Estimates, from a fitted model

ML-estimated shear modulus [GPa]:
Tb2Zr2O7 is 91
BiP (bismuth phosphide) is 22.7
Y0.98Ca0.02AlO3 is 121
CsB3 is 45.7
RbPbF3 (rubidium lead fluoride) is 13.5
Ti2C (dititanium carbide) is 79
ScI3 (scandium iodide) is 9.2
Mg0.99Mn0.01O2H2 is 36.9
Sn7P12 is 30.7
Nd4AsSbS9 is 28.4
Al1.9Bi1.2Ca0.081Fe2.925Mg0.069O10.8Si3 is 68
ZrNb2 is 24.1
RbP3O8 is 19.8
Co3Cu is 69
SiC0.9Cl0.1 is 137
Cr3N is 122
BeGa2O4 is 107
Ti3Al1.1B0.18C1.62 is 120
Mn2NbBiO8 is 69
Cd2Sn is 16.3
SrHf2MgO6 is 103
RbBaF3 is 17.4
Yb0.01Eu0.99B6 is 99